Ba15Ca12Hf2In2 (P2/m, No. 10) by ML-DFT-r2SCAN -> predicted band-gap energy 0.00 eV
Pb2PoTe (I41/amd, No. 141) by ML-r2SCAN+rVV10 -> predicted band-gap energy 0.69 eV